# Predictions of a model fitted to DFT for materials that may not exist (not simulated directly)

Compound & Symmetry & Case & Functional & Remark & Result \\
\hline
BiHf deposited on a-HfSiO4 & - & - & ML-r2SCAN & a learned potential made the glass; this method failed a lab check & effective work function 4.19 eV \\
YPO3 & Pnma & (001) surface & ML-RPBE & - & adsorption energy of C by RPBE 4.51 eV \\
amorphous silicon magnesium oxynitride (Mg/(Si+Mg) = 0.38, N/(N+O) = 0.29) & - & - & ML-HSE06 & a learned potential made the glass & predicted gap with tail states 4.33 eV \\
a-Sc0.7Ca0.3O1.35/1L-MoS2 interface & - & - & ML-r2SCAN with hybrid band edges & a learned potential made the glass; this method failed a lab check & electron barrier 3.30 eV \\